Neural-network predictions for known or invented materials.

ML-r²SCAN+rVV10 predicts that a film of TaN(11-20) [P-62m] on Cu₂ZnSnS₄(001), lattice match 2 (remark: this method failed a lab check) has a work of separation of 0.95 J/m².